a-(ZnO)0.558(MgO)0.2(SiO2)0.189(In2O3)0.053
functional: ML-r²SCAN+rVV10
remark: a learned potential made the glass
E_form: -2.16 eV atom⁻¹

amorphous Sb30Ge13Se48S9
functional: ML-r²SCAN+rVV10
remark: a learned potential made the glass
E_form: -0.17 eV atom⁻¹

a-(SnO2)0.942(Ga2O3)0.037(In2O3)0.021
functional: ML-r²SCAN+rVV10
remark: a learned potential made the glass
E_form: -1.74 eV atom⁻¹

amorphous Fe71Si21B8 alloy
functional: ML-r2SCAN meta-GGA
remark: a learned potential made the glass
E_form: -0.06 eV atom⁻¹

a-(HfO2)0.59(SrO)0.3(SiO2)0.11
functional: ML-r²SCAN+rVV10
remark: a learned potential made the glass
E_form: -3.56 eV atom⁻¹

amorphous Si59Fe36B5 oxynitride with 50% N
functional: ML-r²SCAN+rVV10
remark: a learned potential made the glass
E_form: -1.69 eV atom⁻¹

a-(Y2O3)0.274(SiO2)0.433(TiO2)0.293
functional: ML-r²SCAN+rVV10
remark: a learned potential made the glass
E_form: -3.46 eV atom⁻¹

a-Ir51Cu42N7 (2.197 g/cm3)
functional: ML-r²SCAN+rVV10
remark: a learned potential made the glass
E_form: 0.25 eV atom⁻¹

amorphous Mn64Sn21Si8Zr7 oxide
functional: ML-r²SCAN+rVV10
remark: a learned potential made the glass
E_form: -1.99 eV atom⁻¹

a-(Ga2O3)0.307(ZnO)0.418(MgO)0.275
functional: ML-r²SCAN+rVV10
remark: a learned potential made the glass
E_form: -2.05 eV atom⁻¹

amorphous Al57Ag29In14 oxide
functional: ML-r²SCAN+rVV10
remark: a learned potential made the glass
E_form: -2.42 eV atom⁻¹

a-(Al2O3)0.745(SiO2)0.182(Y2O3)0.073
functional: ML-r²SCAN+rVV10
remark: a learned potential made the glass
E_form: -3.26 eV atom⁻¹

a-Ge9Sb28Te27Se36
functional: ML-r²SCAN+rVV10
remark: a learned potential made the glass
E_form: -0.10 eV atom⁻¹

amorphous Ta51Ge49 oxide
functional: ML-r²SCAN+rVV10
remark: a learned potential made the glass
E_form: -2.43 eV atom⁻¹

amorphous Zr37Fe32Sn31 oxide
functional: ML-r²SCAN+rVV10
remark: a learned potential made the glass
E_form: -2.62 eV atom⁻¹

amorphous Ge25As17Se58
functional: ML-r²SCAN+rVV10
remark: a learned potential made the glass
E_form: -0.13 eV atom⁻¹

amorphous Al87Ba13 oxynitride with 91% N
functional: ML-r²SCAN+rVV10
remark: a learned potential made the glass
E_form: -1.51 eV atom⁻¹

amorphous Al37Te34Ta29 oxide
functional: ML-r²SCAN+rVV10
remark: a learned potential made the glass
E_form: -2.43 eV atom⁻¹

a-(ZnO)0.57(SiO2)0.26(GeO2)0.17
functional: ML-r²SCAN+rVV10
remark: a learned potential made the glass
E_form: -2.06 eV atom⁻¹

a-(La2O3)0.48(Ga2O3)0.29(Nb2O5)0.23
functional: ML-r²SCAN+rVV10
remark: a learned potential made the glass
E_form: -3.11 eV atom⁻¹

a-Sn10Ge17Te73
functional: ML-r²SCAN+rVV10
remark: a learned potential made the glass
E_form: 0.04 eV atom⁻¹

a-Fe59B41
functional: ML-r2SCAN meta-GGA
remark: a learned potential made the glass
E_form: -0.02 eV atom⁻¹

a-Fe30Si59C11 (2.398 g/cm3)
functional: ML-r²SCAN+rVV10
remark: a learned potential made the glass
E_form: 0.20 eV atom⁻¹

amorphous Si74Ge26 oxide
functional: ML-r²SCAN+rVV10
remark: a learned potential made the glass
E_form: -2.64 eV atom⁻¹

amorphous Al52Li38Si10 oxide
functional: ML-r²SCAN+rVV10
remark: a learned potential made the glass
E_form: -2.96 eV atom⁻¹

a-(Ta2O5)0.835(ZrO2)0.165
functional: ML-r²SCAN+rVV10
remark: a learned potential made the glass
E_form: -3.08 eV atom⁻¹

a-(SiO2)0.57(ZrO2)0.26(MgO)0.17
functional: ML-r²SCAN+rVV10
remark: a learned potential made the glass
E_form: -3.14 eV atom⁻¹

a-(Y2O3)0.6(Al2O3)0.4
functional: ML-r²SCAN+rVV10
remark: a learned potential made the glass
E_form: -3.61 eV atom⁻¹

amorphous W76Ir17B7 alloy
functional: ML-r2SCAN meta-GGA
remark: a learned potential made the glass
E_form: 0.21 eV atom⁻¹

a-Al0.72P0.28O1.187N0.396
functional: ML-r²SCAN+rVV10
remark: a learned potential made the glass
E_form: -2.52 eV atom⁻¹

a-Ta77Cr21H2 (2.496 g/cm3)
functional: ML-r²SCAN+rVV10
remark: a learned potential made the glass
E_form: 0.39 eV atom⁻¹

amorphous Na65Sn24Si11 alloy
functional: ML-r²SCAN+rVV10
remark: a learned potential made the glass
E_form: -0.17 eV atom⁻¹